Machine-learning estimates, not calculations

P63/mmc Mg(0001) on Fm-3m TaN(100) / ML-estimated r2SCAN+rVV10 / work of separation W_sep: 1.34 J/m²
P63/mcm Ti5Si3(0001) on R-3m MgAl2Se4(0001) / ML-estimated r2SCAN+rVV10 (remark: this method failed a lab check: work of separation) / work of separation W_sep: 0.73 J/m²
monoclinic BeP2(110) covered by cubic Pb(110) / ML-estimated r2SCAN+rVV10 (remark: this method failed a lab check: work of separation) / work of separation W_sep: 0.68 J/m²
orthorhombic Ag2SeO4(011) covered by cubic Cu(110) / ML-estimated r2SCAN+rVV10 (remark: this method failed a lab check: work of separation) / work of separation W_sep: 1.55 J/m²